Output of a DFT surrogate for real and hypothetical materials (not calculations).

With ML-HSE06 + spin-orbit coupling, we obtain for the In0.5Al0.5As0.4375Sb0.5625/In0.25Al0.75As0.875P0.125 interface on a (001) InP substrate (remark: this method failed a lab check) an Ec(In0.25Al0.75As0.875P0.125) - Ec(In0.5Al0.5As0.4375Sb0.5625) of -0.05 eV.

With ML-r2SCAN+rVV10, we obtain for P3H26I6N12Cl3 (Pbcn, orthorhombic) a hole effective mass mh* of 2.75 mₑ.

Calculations on Sr2H3I (0001) (P-3m1, trigonal) (from the bulk band edges) with ML-hybrid DFT (HSE06) yield a valence band maximum below the vacuum level of 5.33 eV.

Calculations on La2Sb (P4/nmm, tetragonal) with ML-r2SCAN+rVV10 yield an estimated band gap of 0.00 eV.

Calculations on PbSnS2 (1 0 0) (P2_1/c, monoclinic) with ML-r2SCAN+rVV10 yield a valence band maximum below the vacuum level of 4.76 eV.

With ML-r2SCAN+rVV10 with HSE06 band edges, we obtain for monolayer BiOI on Sn(100) (remark: this method failed a lab check) an n-type SBH of -0.34 eV.

With ML-r2SCAN with HSE06's shift, we obtain for non-crystalline SiAlLaBON (20.2 at.% Si, 13.2 at.% Al, 5.4 at.% La, 2.5 at.% B, 32.3 at.% O and 26.4 at.% N) (remark: a learned potential made the glass; this method failed a lab check) an estimated Tauc bandgap Eg of 4.89 eV.

Calculations on Ba5Ti4Si(BO3)10 (R-3, rhombohedral) with ML-hybrid DFT (HSE06) yield an estimated band gap of 4.54 eV.

With ML-DFT (r2SCAN), we obtain for the (111) surface of KLaTeO5 (Pnma) a valence band maximum below the vacuum level of 5.16 eV.

Calculations on CaMgSe2 (P-42_1m, tetragonal) with ML-hybrid DFT (HSE06) yield an estimated band gap of 3.10 eV.

Calculations on ZrNb3B4 (Pmm2, orthorhombic) with ML-DFT (r2SCAN) yield a K0 of 245 GPa.

Calculations on Hf2Zr2Nb2Cd2O15 (0 1 0) (P2_1/c, monoclinic) (from the bulk band edges) with ML-hybrid DFT (HSE06) yield a valence band maximum below the vacuum level of 7.97 eV.

With ML-DFT (r2SCAN), we obtain for Ba2AgInO4 (P4/mbm, tetragonal) a K0 of 86 GPa.

With ML-DFT (r2SCAN), we obtain for non-crystalline SiMgTaON (25.7 at.% Si, 10.7 at.% Mg, 3.2 at.% Ta, 41.8 at.% O and 18.8 at.% N) (remark: a learned potential made the glass) a per-atom formation energy of -2.28 eV per atom.

Calculations on Al2O3-SiO2-Y2O3 glass (28.6 mol% Al2O3 and 14.3 mol% Y2O3, balance SiO2) with ML-DFT (r2SCAN) (remark: a learned potential made the glass) yield a DC dielectric constant of 8.1.

Calculations on CuNbPtS4 (I-4, tetragonal) with ML-r2SCAN+rVV10 yield a mean linear CTE at 300 K of 8.3 ppm/K.